AsInS4(1 0 0) (I-4, #82) was studied in ML-r2SCAN, where its r²SCAN adsorption energy of H equals 0.3 eV.

Within ML-r2SCAN, the neutral sulfur vacancy in magnesium monosulfide (Fm-3m, #225) (sulfur-rich environment) is found to have an E_f of 4.8 eV.

single-layer SnO supported on Re(0001) was studied in ML-r2SCAN+rVV10, where its work of separation without relaxation equals 1.6 J/m2.

Within an ML model of a dielectric-dependent hybrid + SOC, β-(Al0.375Ga0.625)2O3/β-Al0.75In0.5Ga0.75O3 (substrate: β-Al1.25In0.25Ga0.5O3(−201)) (remark: this method failed a lab check) is found to have a CBM of β-Al0.75In0.5Ga0.75O3 relative to β-Al0.75Ga1.25O3 of -0.4 eV.